Surrogate-model predictions

With ML-estimated r2SCAN, we obtain for Ga interstitial in charge state +1 in α-quartz SiO2 an activation energy for migration of 0.27 eV.

With surrogate r2SCAN, we obtain for interstitial Au atoms with charge -1 in wurtzite ZnO a kinetic barrier to long-range diffusion of 0.88 eV.

With ML-predicted r2SCAN, we obtain for the Be_Y–V_Y complex, q = -4 in YOF (rhombohedral) a migration barrier of 2.41 eV.

Calculations on C migration by the interstitial mechanism in Si3N4 (P63/m) (β-phase, charge +2) with estimated r2SCAN yield a hopping barrier for long-range diffusion of 0.96 eV.

With surrogate r2SCAN, we obtain for the +1 state of the Pd interstitial in β-Ga2O3 a kinetic barrier to long-range diffusion of 0.23 eV.

With surrogate HSE06, we obtain for Ni migration by the vacancy mechanism in Al2O3 (R-3c) (corundum, on Al's site, paired with a vacancy of Al, charge -2) a diffusion barrier of 2.44 eV.

With ML-predicted HSE06, we obtain for P migration by the vacancy mechanism in Y2O3 (Ia-3) (bixbyite, on O's site, paired with a vacancy of O, charge +3) a migration barrier of 1.86 eV.

Calculations on N_int with charge +3 in monoclinic HfO2 with ML-estimated r2SCAN yield a migration barrier of 1.94 eV.

Calculations on substitutional Se on the Ag sublattice diffusing with a Ag vacancy in Ag (fcc) with ML-predicted r2SCAN yield an energy barrier for diffusion (excluding formation) of 0.56 eV.

With surrogate r2SCAN, we obtain for F_int in charge state +1 in WSe2 (bulk 2H) a migration energy of 1.34 eV.

With ML-estimated r2SCAN, we obtain for In atom at an interstitial site [+1] in ZrO2 (tetragonal) a long-range migration barrier of 1.39 eV.

With ML-predicted r2SCAN, we obtain for the 0 state of mobile interstitial P in SiC (3C) a migration barrier of 1.53 eV.